These calculated values have been blurred a little, so none is exact

approximate HSE06 run on rhombohedral lithium tantalate (No. 161), interstitial H (Hᵢ) diffusion, singly positive finished: migration energy along [1 -1 -1] = 0.04 eV